All values below are estimates from a machine-learned model of what the named method would give, not calculations or measurements. Some random noise has been added.

The ML-estimated r²SCAN data give the segregation energy (minimum dopant energy over interface sites minus its energy within the semiconductor) for an extra vanadium atom between lattice sites located at the Ge(001)/a-SiO2 boundary (remark: an idealized interface; a learned potential made the glass) as -2.82 eV.
If you need the dopant segregation energy for the VN (rock salt)/Si(110) interface with substitutional B (remark: an idealized interface), ML-estimated r²SCAN gives -1.0 eV.
Method: ML-estimated r²SCAN; property: interface segregation energy (referenced to the dopant inside the semiconductor, negative if the best interface site attracts it); structure: an interstitial B atom at the buried interface of IrSn2-covered Si(110) (remark: an idealized interface); value: -3.3 eV.
In ML-estimated r²SCAN, the relaxed interfacial work of separation associated with Cu(111) on corundum-structured In2O3(01-12) with a sheet density of 2.4e14 Cl atoms per cm² between them (remark: not checked against measurements) is 0.5 J m⁻².
